# Predictions of a model fitted to DFT for possibly hypothetical materials (not calculations)

We ran ML-r2SCAN on Re3Lu on an a-ZrO2 substrate, with 4.5 O/nm² at the interface (remark: a learned potential made the glass; this method failed a lab check) and found that its effective gate work function φm,eff is 3.73 eV. When the CoC(0001) surface in P6_3/mmc is calculated with ML-r2SCAN, the surface formation energy is 2.41 J/m^2. When the Pr2TiVO6(1 1 1) surface in P2_1/c is calculated with ML-r2SCAN (remark: 4f levels left out), the ionization energy is 3.35 eV. We ran ML-r²SCAN+rVV10 with HSE06 band edges on monolayer Bi2Te3 on TiSe2 (remark: this method failed a lab check) and found that its n-type SBH is 0.26 eV. When Y3InO in Cmcm is calculated with ML-r²SCAN+rVV10, the shear modulus G is 50 GPa. We ran ML-r²SCAN+rVV10 on Ge7PbSe4S12 in P-1 and found that its ΔHf is -0.35 eV atom⁻¹. We ran ML-r2SCAN on a neutral O vacancy in Li3Sc2V3O12 in Ia-3d (O-rich) and found that its E_f is 5.37 eV. When CdBe4Se5 in Imma is calculated with ML-r²SCAN+rVV10, the bulk modulus B0 is 73 GPa. We ran ML-r²SCAN+rVV10 with HSE06 band edges on a beryllium antisite on the tellurium site in Be2PoTe in R3m (remark: further charges may be stable) and found that its (0/1-) acceptor level above the valence band is 0.87 eV. When O5H11Pd3S in P21/c is calculated with ML-r²SCAN+rVV10, the effective mass of a hole (m*h) is 2.88 m0. When Y3Rh2 in P4/mbm is calculated with ML-r2SCAN, the estimated VBM–CBM gap is 0.00 eV. We ran ML-r2SCAN on V3Si on 4H-SiC(000-1) and found that its interfacial energy γ is 1.97 J/m^2.